Y2Pt4CuAs3 in P-4m2 | ML-DFT-r2SCAN | predicted electronic band gap: 0.00 eV
C13H10BrN3 in P21 | ML-r2SCAN+rVV10 | predicted electronic band gap: 2.86 eV